Predictions of a model fitted to DFT for known or invented materials (not first-principles results):

- Rb6Mo4W2O21 (P21/c): ML-DFT (r2SCAN) single-crystal elastic constant C11 47 GPa
- TaSiP (Pnma): ML-DFT (r2SCAN) single-crystal elastic constant C11 353 GPa
- Y6Zn2Ru3Rh3 (P42/mnm): ML-DFT (r2SCAN) single-crystal elastic constant C11 154 GPa
- Ca4Cd3Sn2WO14 (P422): ML-DFT (r2SCAN) single-crystal elastic constant C11 197 GPa